Machine-learning estimates, not calculations

When a tetragonal MoSi$_{2}$ (001)/tetragonal Pd$_{4}$Se (001) stack is calculated with estimated r2SCAN+rVV10, the work of separation is 4.46 J/m². We ran estimated r2SCAN+rVV10 on a cubic SrPd$_{2}$ (100)/δ-NbN (100) stack and found that its work of separation is 1.78 J/m². We ran estimated r2SCAN+rVV10 on Cmcm VB(010) on P-31m BaSb2O6(11-20) (remark: this method failed a lab check: work of separation) and found that its work of separation is 3.74 J/m². When a tetragonal Ta$_{2}$Ni (110)/tetragonal Nd$_{2}$O$_{2}$Te (103) stack is calculated with estimated r2SCAN+rVV10 (remark: this method failed a lab check: work of separation), the work of separation is 2.11 J/m². When a cubic ScNiSb (110)/rhombohedral CuAlO$_{2}$ (01-12) stack is calculated with estimated r2SCAN+rVV10, the work of separation is 1.55 J/m². We ran estimated r2SCAN+rVV10 on a hexagonal Ru (10-10)/orthorhombic ScSi (010) stack and found that its work of separation is 3.8 J/m². We ran estimated r2SCAN+rVV10 on a hexagonal Hf (0001)/fcc Al (100) stack and found that its work of separation is 3.69 J/m². When a bcc Nb (100)/hexagonal Nb$_{3}$S$_{4}$ (10-10) stack is calculated with estimated r2SCAN+rVV10, the work of separation is 3.06 J/m². We ran estimated r2SCAN+rVV10 on a bcc V (110)/tetragonal Pd$_{4}$Se (001) stack and found that its work of separation is 4.81 J/m². We ran estimated r2SCAN+rVV10 on I4/mmm NbPd3(112) on R-3 MgPdF6(01-12) (remark: this method failed a lab check: work of separation) and found that its work of separation is 3.51 J/m². When a cubic GeTe (100)/tetragonal Ag$_{2}$BaGeS$_{4}$ (001) stack is calculated with estimated r2SCAN+rVV10, the work of separation is 0.37 J/m². When a hexagonal NbN (10-12)/fcc Pd (110) stack is calculated with estimated r2SCAN+rVV10, the work of separation is 4.91 J/m².